Within ML-r²SCAN+rVV10, InTaO4(−111) with a Cd(0001) overlayer (remark: this method failed a lab check) is found to have a work of separation of 0.63 J/m².

B-terminated HfB2(0001) with an Os(0001) overlayer was studied in ML-r²SCAN+rVV10 (remark: this method failed a lab check), where its work of separation equals 5.27 J/m².

Within ML-r²SCAN+rVV10, C-terminated MoC(0001) with an Al(111) overlayer (remark: this method failed a lab check) is found to have a work of separation of 5.05 J/m².

Within ML-r²SCAN+rVV10, AlF3(01−12) with a Mg(0001) overlayer (remark: this method failed a lab check) is found to have a work of separation of 0.57 J/m².

CuZn(110) on AlF3(10−10) (rhombohedral trifluoride structure) was studied in ML-r²SCAN+rVV10 (remark: this method failed a lab check), where its work of separation equals 0.21 J/m².

Within ML-r²SCAN+rVV10, Fe(110) on B-ended ReB2(0001) (rhenium diboride structure) (remark: this method failed a lab check) is found to have a work of separation of 4.22 J/m².

PbWO4(101) with a Mo(110) overlayer was studied in ML-r²SCAN+rVV10 (remark: this method failed a lab check), where its work of separation equals 1.06 J/m².

Within ML-r²SCAN+rVV10, Sn(100) on AlF3(10−10) (rhombohedral trifluoride structure) (remark: this method failed a lab check) is found to have a work of separation of 0.19 J/m².

SrF2(110) with an Ag(001) overlayer was studied in ML-r²SCAN+rVV10 (remark: this method failed a lab check), where its work of separation equals 0.44 J/m².

Sn(100) on TiSi2(001) (C49 structure) was studied in ML-r²SCAN+rVV10 (remark: this method failed a lab check), where its work of separation equals 1.51 J/m².

Within ML-r²SCAN+rVV10, PbO(001) with a Pb(001) overlayer (remark: this method failed a lab check) is found to have a work of separation of 0.30 J/m².

Li2SiO3(100) with a Tl(0001) overlayer was studied in ML-r²SCAN+rVV10 (remark: this method failed a lab check), where its work of separation equals 0.33 J/m².

Zr-terminated CaZrO3(010) with a Pb(111) overlayer was studied in ML-r²SCAN+rVV10 (remark: this method failed a lab check), where its work of separation equals 0.58 J/m².

Within ML-r²SCAN+rVV10, AgMg(110) on MgF2(101) (rutile structure) (remark: this method failed a lab check) is found to have a work of separation of 0.70 J/m².

Within ML-r²SCAN+rVV10, Al(111) on LiYF4(112) (scheelite structure) (remark: this method failed a lab check) is found to have a work of separation of 0.35 J/m².

Co(0001) on B-ended HfB2(0001) (aluminium diboride structure) was studied in ML-r²SCAN+rVV10 (remark: this method failed a lab check), where its work of separation equals 5.01 J/m².

LiTaO3(11−20) with a NiAl(110) overlayer was studied in ML-r²SCAN+rVV10 (remark: this method failed a lab check), where its work of separation equals 1.28 J/m².

Within ML-r²SCAN+rVV10, TiN(001) with a Li(110) overlayer (remark: this method failed a lab check) is found to have a work of separation of 1.47 J/m².

Within ML-r²SCAN+rVV10, CeO2(111) with a Ga(010) overlayer (remark: this method failed a lab check) is found to have a work of separation of 1.21 J/m².

Within ML-r²SCAN+rVV10, Mo2C(111) with an Ir(001) overlayer (remark: this method failed a lab check) is found to have a work of separation of 4.78 J/m².

HfSi2(101) with a Sn(100) overlayer was studied in ML-r²SCAN+rVV10 (remark: this method failed a lab check), where its work of separation equals 1.47 J/m².

anatase-type TiO2(001) with a La(001) overlayer was studied in ML-r²SCAN+rVV10 (remark: this method failed a lab check), where its work of separation equals 2.52 J/m².

Al(001) on CoSi(110) (FeSi structure) was studied in ML-r²SCAN+rVV10 (remark: this method failed a lab check), where its work of separation equals 2.39 J/m².

Within ML-r²SCAN+rVV10, Ni2Si(210) with an Ir(111) overlayer (remark: this method failed a lab check) is found to have a work of separation of 4.50 J/m².

Within ML-r²SCAN+rVV10, Nb2C(0001) with a Ni(001) overlayer (remark: this method failed a lab check) is found to have a work of separation of 5.46 J/m².

Within ML-r²SCAN+rVV10, ZnAl2O4(001) with a Nb(110) overlayer (remark: this method failed a lab check) is found to have a work of separation of 1.43 J/m².

Within ML-r²SCAN+rVV10, ZrC(001) with a Ta(110) overlayer (remark: this method failed a lab check) is found to have a work of separation of 3.46 J/m².

TiAl(101) on CoSi2(111) (fluorite structure) was studied in ML-r²SCAN+rVV10 (remark: this method failed a lab check), where its work of separation equals 3.55 J/m².

Ti-terminated TiB2(0001) with an Y(0001) overlayer was studied in ML-r²SCAN+rVV10 (remark: this method failed a lab check), where its work of separation equals 3.21 J/m².

Within ML-r²SCAN+rVV10, Ta2C(01−11) with a Re(0001) overlayer (remark: this method failed a lab check) is found to have a work of separation of 4.70 J/m².

Within ML-r²SCAN+rVV10, Mo-terminated Mo2B(001) with a Tl(0001) overlayer (remark: this method failed a lab check) is found to have a work of separation of 2.30 J/m².

Within ML-r²SCAN+rVV10, rutile-type SiO2(110) with a K(110) overlayer (remark: this method failed a lab check) is found to have a work of separation of 1.00 J/m².